Formula  Symmetry  Method  Elastic modulus c11 [GPa]
C9F10N2S  P-1  ML-r2SCAN+rVV10  26
AgBe2LaTe4  P2/m, #10  ML-r2SCAN+rVV10  80
CaGa2Pd2Sr  P-3m1, #164  ML-r2SCAN  102
MgSc4Zn3  R-3m, #166  ML-r2SCAN  151
BPt2Sr2Zn2  C2/m, #12  ML-r2SCAN  100
LaO4SrV  Cc, #9  ML-r2SCAN+U  238
Y4PtCu3  Pmm2  ML-r2SCAN  98
La3P2Pd7  Cmmm, #65  ML-r2SCAN  163
IrLaO11Ta3  C2, #5  ML-r2SCAN  287
Ca3Si4Y  Pmm2, #25  ML-r2SCAN  126
In3Mg4Pd  P4/mmm, #123  ML-r2SCAN  78
GaInSe10Ti2  Cmcm, #63  ML-r2SCAN+rVV10  79
SrTi2Ru4  I4/mmm  ML-r2SCAN  241
Y4Mg3Mn3Pt2Rh2  C2/m  ML-r2SCAN  131
PtSc8Zn2  C2/m, #12  ML-r2SCAN  112
CCsNbRh2  P4/mmm, #123  ML-r2SCAN  209
IrLa2  P-3m1, #164  ML-r2SCAN  63
Sr7Ge2NbN9  P21/m  ML-r2SCAN  156
ZrHPO4  P21/c  ML-r2SCAN+rVV10  177
Ba4LiSb3O12  Im-3m  ML-r2SCAN  218
Fe2Ta5  I4/mmm, #139  ML-r2SCAN  292
FePd2Y6  P-62m, #189  ML-r2SCAN  84
Al23Nb2Pd3PrZn3  Fd-3m, #227  ML-r2SCAN  191
Au8Bi16Mg4Rh3Zn  R-3m, #166  ML-r2SCAN+rVV10  100